Estimates, from a fitted model

ML-estimated volume per atom [Å^3]:
Zr2K3P5O18: 14.9
Ca2CoFeC4O12: 10.9
Ag2TaRbSe4: 29
SnLaHo [Pnma, No. 62]: 31
SmP2Ag: 19.5
Ta3Br4Cl4: 25
ErSi2Ru1.7Ni0.3 [I4/mmm, No. 139]: 15.9
B2Sr4O7: 14.0
MgY2SiO6: 10.8
Ca2Ta: 32
GaRe3P2IO15: 15.6
RbBS4Cl4O12: 18.2
Ga4PtYb: 18.1
AgSbC3O6: 13.8
CaGe5H4N2O5: 13.6
Al2Na3SbS6 [C2/m, No. 12]: 23
Ag5C5Cl: 16.5
Cr0.02Cu0.98H5C5IN3O: 13.0
MgP2H12: 11.8
PdV2O6: 11.9
Eu4BaLiO8: 14.5
Sn3Pb2S2I6: 34
Pr2GeC [C2/m]: 23
PdO3: 11.3